# Approximate values from a learned model for real and hypothetical materials (not calculations)

Re dissolved in W at 650 K; ML-r²SCAN; free energy of segregation to grain boundaries: -0.6 eV
Th (100)/AgCd2GaS4 (100) interface, coincidence cell 2; ML-r2SCAN+rVV10 with HSE06 band edges (remark: this method failed a lab check); electron barrier: 0.1 eV
Mo2HSe3 in P3m1, trigonal; ML-r2SCAN+rVV10; mean lattice thermal conductivity with one isotope of each element at 300 K by the Boltzmann equation in r2SCAN: 40 W/(m K)
La3Ag on an amorphous SiO2 substrate; ML-r²SCAN (remark: a learned potential made the glass); unrelaxed work of separation: 2.8 J/m²
Ni3BeB4C in Amm2, orthorhombic; ML-r²SCAN; phonon-limited resistivity at 300 K: 23 μΩ cm
NbCu3 in P63/mmc, hexagonal; ML-r²SCAN; estimated band gap: 0.0 eV
Li2SnCl6 in P-31m, trigonal; ML-r2SCAN+rVV10 (remark: without LO-TO splitting); highest zone-center phonon: 353 cm⁻¹
Zn3Mg on an amorphous ZrO2 substrate; ML-r²SCAN (remark: a learned potential made the glass; this method failed a lab check); effective work function: 3.6 eV
Na2Ta3N4(10-12) surface in P-3m1, trigonal; ML-r²SCAN; work function: 2.9 eV
Hf dissolved in Ag at 400 K; ML-r²SCAN; free energy of segregation to grain boundaries: -0.1 eV
amorphous gallium-germanium-selenium (3 at.% Ga, 77 at.% Ge and 20 at.% Se); ML-r2SCAN+rVV10 (remark: a learned potential made the glass); formation energy: 0.1 eV/atom
SrCe3S6 in P21/m, (121) surface; ML-RPBE; adsorption energy of C by RPBE: 3.8 eV
amorphous Ta-La-O (cation ratio Ta:La = 72:28); ML-r2SCAN+rVV10 (remark: a learned potential made the glass); density: 7.4 g/cm³
Na2Co2GePbO8 in P2/m, monoclinic; ML-r²SCAN; hole mass: 6 m_e
Ba3LaY4ZnIn3 in Immm, orthorhombic; ML-r²SCAN; bulk modulus: 32 GPa
SrZnIrO5(101) surface in C2/c, monoclinic; ML-r²SCAN; ionization energy: 5.4 eV